A fitted model's guesses

With ML-r²SCAN, we obtain for La2Cu5Si3 (Ibam, No. 72) a Re εr at 633 nm wavelength of -1.1. Calculations on Ti6CrSi (Pm-3, No. 200) with ML-r²SCAN yield a Re εr at 633 nm wavelength of -5.2. Calculations on TeP2Sb (P4/mmm, No. 123) with ML-r²SCAN+rVV10 yield a Re εr at 633 nm wavelength of -28.7. Calculations on Co2RuGaN (P4/mmm, No. 123) with ML-r²SCAN yield a Re εr at 633 nm wavelength of 1.4. Calculations on Hf2TiGa (Pmma) with ML-r²SCAN yield a Re εr at 633 nm wavelength of 1.2. Calculations on Rh4Ir2Pt3 (C2/m, No. 12) with ML-r²SCAN yield a Re εr at 633 nm wavelength of -32.4. With ML-r²SCAN, we obtain for CaCo2Si4 (Pnma, No. 62) a Re εr at 633 nm wavelength of 8.2. With ML-r²SCAN, we obtain for CaFe2Zn2 (I4/mmm, No. 139) a Re εr at 633 nm wavelength of -5.7. Calculations on Hf2CoPd (P4/mmm, No. 123) with ML-r²SCAN yield a Re εr at 633 nm wavelength of -2.1. Calculations on Sr3Ag4Ga2 (C2/m) with ML-r²SCAN yield a Re εr at 633 nm wavelength of -9.0. Calculations on Au8Al2Sn (P2/c, No. 13) with ML-r²SCAN yield a Re εr at 633 nm wavelength of -19.4. With ML-r²SCAN+U, we obtain for Al5Ni15S12O18 (P-1) a Re εr at 633 nm wavelength of 3.3. With ML-r²SCAN, we obtain for Nb6CoP2 (P-62m) a Re εr at 633 nm wavelength of 0.0. With ML-r²SCAN, we obtain for Ca2AuZn3Ga4 (P-4m2, No. 115) a Re εr at 633 nm wavelength of -8.2. With ML-r²SCAN, we obtain for MnAsS4 (C2/m, No. 12) a Re εr at 633 nm wavelength of 11.6. With ML-r²SCAN+rVV10, we obtain for Ba4S2Bi5 (P2/m) a Re εr at 633 nm wavelength of -0.2. With ML-r²SCAN, we obtain for Ni9Ir8Pd3 (P63mc, No. 186) a Re εr at 633 nm wavelength of -20.3. With ML-r²SCAN, we obtain for Th2Ta2BTe3 (Pm, No. 6) a Re εr at 633 nm wavelength of 9.0. With ML-r²SCAN, we obtain for Sc4Ru3Cu (P4/mmm, No. 123) a Re εr at 633 nm wavelength of -1.3. Calculations on CrIr2GaC (P4/mmm, No. 123) with ML-r²SCAN yield a Re εr at 633 nm wavelength of 8.6. With ML-r²SCAN, we obtain for GdTa2NbGe6 (Pm, No. 6) a Re εr at 633 nm wavelength of 10.6. Calculations on Y6GeSe2Ni3 (C2/m, No. 12) with ML-r²SCAN yield a Re εr at 633 nm wavelength of 1.8. With ML-r²SCAN+rVV10, we obtain for Au3Bi2As2 (C2/m, No. 12) a Re εr at 633 nm wavelength of -5.1. Calculations on Ca2MgIr4Ga (P4/mmm) with ML-r²SCAN yield a Re εr at 633 nm wavelength of -7.0. With ML-r²SCAN, we obtain for ScSn2Ru3 (P4/mmm, No. 123) a Re εr at 633 nm wavelength of 8.3. With ML-r²SCAN+rVV10, we obtain for Y2RhPtBi4 (Amm2, No. 38) a Re εr at 633 nm wavelength of 0.8. With ML-r²SCAN+rVV10, we obtain for La2FeBi4 (P-4m2) a Re εr at 633 nm wavelength of 3.0. Calculations on LuNiAl2 (Cmcm) with ML-r²SCAN yield a Re εr at 633 nm wavelength of -2.1. Calculations on HfZr6Mg5 (P-3m1) with ML-r²SCAN yield a Re εr at 633 nm wavelength of -4.0. With ML-r²SCAN+rVV10, we obtain for GdCI (C2/m, No. 12) a Re εr at 633 nm wavelength of 2.7. With ML-r²SCAN, we obtain for Sc13As3P4Se3 (P-6m2) a Re εr at 633 nm wavelength of 2.7. With ML-r²SCAN, we obtain for Ca2AlCu6Si5Au6 (Pmn21) a Re εr at 633 nm wavelength of -3.0.